# Values estimated by a neural network for real and hypothetical materials (not calculations)

an ML model of a dielectric-dependent hybrid + spin-orbit coupling run on β-AlGaO3/β-Al1.5Ga0.5O3 on β-Al0.5In0.25Ga1.25O3(−201) (remark: this method failed a lab check) finished: conduction band offset ΔEc (positive if lower in the first layer) = 0.37 eV
an ML model of a dielectric-dependent hybrid + spin-orbit coupling run on CaZrO3/Ba0.5Sr0.5ZrO3 on BaTiO3(001) (remark: this method failed a lab check) finished: conduction band offset ΔEc (positive if lower in the first layer) = -0.65 eV
an ML model of a dielectric-dependent hybrid + spin-orbit coupling run on SrZrxTi1−xO3 (x = 0.5)/BaSnO3 heterostructure on a (001) KNbO3 substrate (remark: this method failed a lab check) finished: conduction band offset ΔEc (positive if lower in the first layer) = -1.41 eV
an ML model of a dielectric-dependent hybrid + spin-orbit coupling run on BaZrO3/SrHfxTi1−xO3 (x = 0.75) heterostructure on a (001) K0.5Ag0.5SbO3 substrate (remark: this method failed a lab check) finished: conduction band offset ΔEc (positive if lower in the first layer) = -0.17 eV
an ML model of a dielectric-dependent hybrid + spin-orbit coupling run on β-(AlxGa1−x)2O3 (x = 0.75)/β-(AlxGa1−x)2O3 (x = 0.375) heterostructure on a (−201) β-Ga2O3 substrate (remark: this method failed a lab check) finished: conduction band offset ΔEc (positive if lower in the first layer) = -0.63 eV
an ML model of a dielectric-dependent hybrid + spin-orbit coupling run on β-Al0.25In0.25Ga1.5O3/β-(AlxGa1−x)2O3 (x = 0.625) heterostructure on a (−201) β-Al0.75In0.5Ga0.75O3 substrate (remark: this method failed a lab check) finished: conduction band offset ΔEc (positive if lower in the first layer) = 0.81 eV
an ML model of a dielectric-dependent hybrid + spin-orbit coupling run on KTaxNb1−xO3 (x = 0.5)/SrxPb1−xTiO3 (x = 0.5) heterostructure on a (001) PrScO3 substrate (remark: this method failed a lab check) finished: conduction band offset ΔEc (positive if lower in the first layer) = 0.23 eV
an ML model of a dielectric-dependent hybrid + spin-orbit coupling run on BaxPb1−xSnO3 (x = 0.5)/BiScO3 heterostructure on a (001) PbSnO3 substrate (remark: this method failed a lab check) finished: conduction band offset ΔEc (positive if lower in the first layer) = 1.10 eV
an ML model of a dielectric-dependent hybrid + spin-orbit coupling run on PbZr0.5Ti0.5O3/Ba0.5Sr0.5HfO3 on SrTiO3(001) (remark: this method failed a lab check) finished: conduction band offset ΔEc (positive if lower in the first layer) = 1.52 eV
an ML model of a dielectric-dependent hybrid + spin-orbit coupling run on NaTaxNb1−xO3 (x = 0.5)/SrZrO3 heterostructure on a (001) BaSn0.5Ge0.5O3 substrate (remark: this method failed a lab check) finished: conduction band offset ΔEc (positive if lower in the first layer) = 1.91 eV
an ML model of a dielectric-dependent hybrid + spin-orbit coupling run on SrxPb1−xSnO3 (x = 0.5)/KTaxNb1−xO3 (x = 0.25) heterostructure on a (001) SrHfO3 substrate (remark: this method failed a lab check) finished: conduction band offset ΔEc (positive if lower in the first layer) = -0.58 eV
an ML model of a dielectric-dependent hybrid + spin-orbit coupling run on β-Al0.5In0.25Ga1.25O3/β-AlxIn1−xGaO3 (x = 0.5) heterostructure on a (010) β-Al0.5In0.25Ga1.25O3 substrate (remark: this method failed a lab check) finished: conduction band offset ΔEc (positive if lower in the first layer) = -0.32 eV